Surrogate-model predictions

## Fm-3m Cs2PbCl6(110) on Fm-3m PbF2(110)
ML-r²SCAN+rVV10 results
ideal work of separation (W_sep): 0.18 J m⁻²

## TiO2 (112) (I4_1/amd) on a Ba3SiO5 (110) substrate
ML-r²SCAN+rVV10 results
ideal work of separation (W_sep): 1.5 J m⁻²

## P63/mcm Ti5Si3(10-10) on R-3m KLaO2(10-14)
ML-r²SCAN+rVV10 results
remark: this method failed a lab check: work of separation
ideal work of separation (W_sep): 1.25 J m⁻²

## TiRu (100) on a NiSb2 (101) substrate
ML-r²SCAN+rVV10 results
ideal work of separation (W_sep): 2.83 J m⁻²

## ScAs (100) on a CuGaS2 (110) substrate
ML-r²SCAN+rVV10 results
remark: this method failed a lab check: work of separation
ideal work of separation (W_sep): 0.95 J m⁻²

## Pnma AlO2H(100) on Pnnm RuAs2(010)
ML-r²SCAN+rVV10 results
ideal work of separation (W_sep): 0.27 J m⁻²

## P6/mmm MgB2(10-10) on Pnma NiSi(111)
ML-r²SCAN+rVV10 results
ideal work of separation (W_sep): 3.77 J m⁻²

## CaCO3 (10-14) on a MgCN2 (01-12) substrate
ML-r²SCAN+rVV10 results
ideal work of separation (W_sep): 0.93 J m⁻²

## Y (0001)/YAlO3 (010) (orthorhombic perovskite structure) interface
ML-r²SCAN+rVV10 results
remark: this method failed a lab check: a work of adhesion's change between two substrates
separation work: 3.16 J m⁻²

## hexagonal GaN (11-20) on a CsAgO (110) substrate
ML-r²SCAN+rVV10 results
ideal work of separation (W_sep): 0.55 J m⁻²

## LaRh (010) on a TmTl (100) substrate
ML-r²SCAN+rVV10 results
ideal work of separation (W_sep): 2.01 J m⁻²

## CoAsS (010) on a Ga2AsP (001) [zincblende (100)] substrate
ML-r²SCAN+rVV10 results
ideal work of separation (W_sep): 1.13 J m⁻²

## TiN (001)/Si-terminated Mo5Si3 (110) (W5Si3 structure) interface
ML-r²SCAN+rVV10 results
remark: this method has passed no lab check, and failed one on pairs that react
separation work: 1.58 J m⁻²

## HoS (100) on a Mo3Si (100) substrate
ML-r²SCAN+rVV10 results
ideal work of separation (W_sep): 2.09 J m⁻²

## Lu2Si2O7 (110) on a SnS2 (0001) substrate
ML-r²SCAN+rVV10 results
ideal work of separation (W_sep): 0.25 J m⁻²

## Ga(010) on Sn-ended Zr2SnC(0001) (211 MAX structure)
ML-r²SCAN+rVV10 results
remark: this method has passed no lab check, and failed one on pairs that react
separation work: 1.85 J m⁻²

## PrMg2 (100) on a Ho (0001) substrate
ML-r²SCAN+rVV10 results
ideal work of separation (W_sep): 2.25 J m⁻²

## tetragonal GeO2 (100) on a WS2 (0001) substrate
ML-r²SCAN+rVV10 results
ideal work of separation (W_sep): 0.32 J m⁻²

## Zr2Ni (101) on a body-centered cubic W (100) substrate
ML-r²SCAN+rVV10 results
ideal work of separation (W_sep): 5.23 J m⁻²

## Pm-3m LaMg(100) on C2/c Cu6Sn5(110)
ML-r²SCAN+rVV10 results
ideal work of separation (W_sep): 2.35 J m⁻²

## RuB2 (100) on a RbO (001) substrate
ML-r²SCAN+rVV10 results
remark: this method failed a lab check: work of separation
ideal work of separation (W_sep): 0.45 J m⁻²

## Be (0001) on a GaP (111)B substrate
ML-r²SCAN+rVV10 results
remark: this method failed a lab check: work of separation
ideal work of separation (W_sep): 1.44 J m⁻²

## InF3 (11-20) on a MgAl2Se4 (0001) substrate
ML-r²SCAN+rVV10 results
ideal work of separation (W_sep): 0.3 J m⁻²

## Co2MnGa (100) on a RuB2 (110) substrate
ML-r²SCAN+rVV10 results
ideal work of separation (W_sep): 4.3 J m⁻²